Estimated by a model fitted to DFT

{"formula": "HfO2", "sg": "Pca21", "case": "As_O substitution next to zirconium substituting for hafnium", "xc": "surrogate HSE06", "energy released by the reaction As_O(+7) + Zr_Hf(0) → As_O–Zr_Hf(+7) [eV]": 0.13}
{"formula": "4H-SiC", "sg": "P63mc", "case": "Ru on Si's site next to interstitial F", "xc": "ML-HSE06", "association energy for Ru_Si(0) + F_i(-1) → Ru_Si–F_i(-1) [eV]": 0.66}
{"formula": "monoclinic ZrO2", "sg": "P21/c", "case": "Mn at a site normally held by Zr directly beside the Si_O substitutional defect", "xc": "ML-estimated HSE06", "remark": "shallow levels aren't counted", "ε(+7/+6) above the valence band maximum [eV]": 0.14}